Surrogate-model predictions

According to ML-DFT-HSE06, Na on Zr's site next to Si on Zr's site in monoclinic ZrO2 (P21/c) has an E_bind for E_F at the CBM (energy released on pairing) of 0.08 eV.

At the ML-predicted DFT-HSE06 level, the N_i–Co_i pair in beta-gallium oxide shows an E_bind for E_F at midgap (energy released on pairing) of 0.36 eV.

According to ML-estimated DFT-HSE06, the Sr_Si–Ge_Si pair in 4H-silicon carbide (remark: shallow levels aren't counted) has a trap level E_t − E_v (+2/+1) of 0.04 eV.

At the ML-DFT-HSE06 level, the P_O–Nb_Ge pair in alpha-quartz germanium dioxide (P3121) (remark: shallow levels aren't counted) shows a trap level E_t − E_v (+1/0) of 2.47 eV.

According to ML-DFT-HSE06, the K_i–Be_i pair in anatase titanium dioxide has an E_bind for neutral pair from neutral constituents (energy released on pairing) of -0.13 eV.

At the ML-predicted DFT-HSE06 level, the Mn_Hf–As_O pair in monoclinic hafnium oxide shows an E_bind for As_O (q = -1) + Mn_Hf (q = -1) -> (As_O-Mn_Hf) (q = -2) (energy released on pairing) of 0.96 eV.

According to estimated DFT-HSE06, the Cr_i–Zr_Si pair in α-quartz silica has an E_bind for Zr_Si (q = 0) + Cr_i (q = 0) -> (Zr_Si-Cr_i) (q = 0) (energy released on pairing) of 0.64 eV.

At the ML-DFT-HSE06 level, F on O's site next to interstitial O in bixbyite In2O3 (Ia-3) shows an E_bind for F_O (q = +1) + O_i (q = 0) -> (F_O-O_i) (q = +1) (energy released on pairing) of 0.21 eV.

According to ML-DFT-HSE06, the V_O–Al_Sc pair in cubic scandium oxide (Ia-3) (remark: shallow levels aren't counted) has a trap level E_t − E_v (+2/+1) of 3.82 eV.

According to ML-DFT-HSE06, the Y_Zn–Br_O pair in wurtzite zinc oxide (P63mc) has an E_bind for Br_O (q = +1) + Y_Zn (q = +1) -> (Br_O-Y_Zn) (q = +2) (energy released on pairing) of -0.62 eV.

According to estimated DFT-HSE06, the Zn_Ga–Mn_Ga pair in wurtzite gallium nitride (remark: shallow levels aren't counted) has a trap level E_t − E_v (−1/−2) of 2.28 eV.

At the surrogate DFT-HSE06 level, the Fe_i–F_O pair in sapphire (alumina) shows an E_bind for F_O (q = +1) + Fe_i (q = +3) -> (F_O-Fe_i) (q = +4) (energy released on pairing) of -1.16 eV.

At the ML-predicted DFT-HSE06 level, the Ba_Zr–Al_Zr pair in zirconium silicate (ZrSiO4) (I41/amd) (remark: shallow levels aren't counted) shows a trap depth E_c − E_t (−1/−2) of 4.45 eV.

At the ML-DFT-HSE06 level, migration of the Zr interstitial in tungsten disulfide (WS2) (P63/mmc) (bulk 2H, 2+ charge state) shows a migration barrier of 1.74 eV.

According to ML-predicted DFT-HSE06, the La_Zr–Ba_Zr pair in ordered Hf0.5Zr0.5O2 (Pc) (an ordered alloy) has an E_bind for Ba_Zr (q = +1) + La_Zr (q = -1) -> (Ba_Zr-La_Zr) (q = 0) (energy released on pairing) of 0.3 eV.

According to ML-predicted DFT-r2SCAN, migration of the Zn interstitial in cuprous oxide (Cu2O) (Pn-3m) (cuprite, neutral charge state) has a migration barrier of 0.5 eV.

At the ML-predicted DFT-HSE06 level, migration of the Pd interstitial in calcium fluoride (CaF2) (Fm-3m) (fluorite-type, neutral charge state) shows a migration barrier of 1.05 eV.

According to ML-predicted DFT-HSE06, migration of the Pt interstitial in yttrium fluoride (YF3) (Pnma) (orthorhombic, neutral charge state) has a migration barrier of 1.13 eV.

According to surrogate DFT-HSE06, the Sb_Si–Cd_Si pair in zinc blende Si0.5Ge0.5 (an ordered alloy) has an E_bind for Cd_Si (q = -1) + Sb_Si (q = +1) -> (Cd_Si-Sb_Si) (q = 0) (energy released on pairing) of 0.3 eV.

According to estimated DFT-HSE06, the Cd_B–Br_N pair in h-boron nitride has an E_bind for neutral pair from neutral constituents (energy released on pairing) of 3.73 eV.

At the ML-estimated DFT-r2SCAN level, migration of the Lu interstitial in lanthanum oxide (La2O3) (P-3m1) (hexagonal, 3+ charge state) shows a migration barrier of 1.58 eV.

According to ML-predicted DFT-r2SCAN, migration of the Sb interstitial in zinc sulfide (ZnS) (F-43m) (zinc-blende, 1- charge state) has a migration barrier of 0.84 eV.

At the estimated DFT-HSE06 level, the Li_i–O_N pair in sinoite (disilicon dinitride oxide) shows an E_bind for E_F at the CBM (energy released on pairing) of 1.08 eV.

According to ML-predicted DFT-HSE06, the H_i–Ti_Al pair in w-aluminum nitride (remark: shallow levels aren't counted) has a trap level E_t − E_v (+2/0) of 2.3 eV.